A fitted model's guesses for known or invented materials (not calculations).

When the Ta5B6(010) (Cmmm)/diplatinum silicide (112) (I4/mmm) interface is calculated with ML-r2SCAN+rVV10 (remark: this method failed a lab check), the work of separation W_sep is 4.02 J/m².